compound & space group & case & theory & remark & acceptor level (0/-) above E_v [eV] \\
\hline
orthorhombic P & Cmce & carbon substitutional & ML-HSE06 & further charges may be stable & 0.03 \\
tetragonal Cd2SnSiP4 & I-4 & silicon-site indium & ML-HSE06 & further charges may be stable & 0.07 \\
GeS2 & I41/acd & Ga on Ge's site & ML-r2SCAN+rVV10 with HSE06 band edges & further charges may be stable & 0.92 \\
rhombohedral GaTlF6 & R-3 & fluorine-site oxygen & ML-HSE06 & further charges may be stable & 3.68 \\